ML estimates for known or invented materials (not first-principles results).

We ran ML-r2SCAN with HSE06 band edges on a beryllium-on-cadmium antisite (Be_Cd) in Be2CdZnS4 (No. 121) (in the growth that favours it most) (remark: further charges may be stable) and found that its midgap formation energy is 0.10 eV.